1. glassy P-Se-Ge-W (36 at.% Se, 10 at.% Ge and 8 at.% W, balance P): ML-r²SCAN (remark: a learned potential made the glass) DC dielectric constant 12.3
2. monolayer α-In2Se3 (tetrahedral In down) on Ru(0001): ML-r²SCAN+rVV10 with HSE06 band edges (remark: this method failed a lab check) E_c − E_F at the interface 0.15 eV
3. K(110)/LiGaO₂(010) (β-NaFeO2 structure): ML-r²SCAN+rVV10 (remark: this method failed a lab check) work of separation W_sep 0.76 J/m2
4. Bi₂PdBa₅ (space group Pnma): ML-r²SCAN+rVV10 m_h* 1.89 m0
5. BiAlF₆ (space group R3̄), (011̄2) slab: ML-r²SCAN ionization potential (IP) 8.85 eV
6. KPdAsS4 (space group I4/mcm), neutral As vacancy, As-rich: ML-r²SCAN E_form 2.54 eV
7. InZr₂Sb₃ (space group Pm3̄m): ML-GGA-PBEsol bulk modulus K 88 GPa
8. Ni₃Cu₃Zn₅Sc₉ (space group Pmn2₁): ML-r²SCAN bulk resistivity at room temperature 78 μΩ-cm